Estimates from a network trained on simulations for possibly hypothetical materials (not first-principles results).

Within ML-r2SCAN+rVV10, a neutral sulfur vacancy in Cd2Cr3IrS8 (P4_332) (in the sulfur-rich limit) is found to have a formation enthalpy of 3.14 eV. Within ML-r2SCAN with HSE06 band edges, tin replacing germanium in ordered Cs0.25K0.5Na0.25Ge0.5Si0.5 (Pnma) (under the most favorable growth conditions for the defect) (remark: further charges may be stable) is found to have an E_form (EF at midgap) of 0.07 eV. Within ML-PBEsol, Ta4MnSi3 (211) (I4/mcm) is found to have a surface energy σ of 2.70 J/m². NbTc on amorphous HfO2 with 4.5 O/nm² between them was studied in ML-r2SCAN (remark: a learned potential made the glass), where its ideal work of separation with unrelaxed surfaces equals 3.25 J/m². Within ML-r2SCAN, K2PdS8O26 (P-1) (300 K) is found to have a monoisotopic lattice thermal conductivity of 0.65 W/mK. Within ML-HSE06, interstitial H in Cu6TaNbSe8 (F-43m) (remark: further charges may be stable) is found to have a (0/-) charge transition level above the VBM of 1.47 eV. Within ML-r2SCAN+rVV10, ordered BaTe0.8Se0.2 (I4/mmm) is found to have an electron effective mass m* of 0.40 mₑ. K2CrSi3O9 (C2) was studied in ML-r2SCAN+U, where its ΔHf equals -2.73 eV/atom.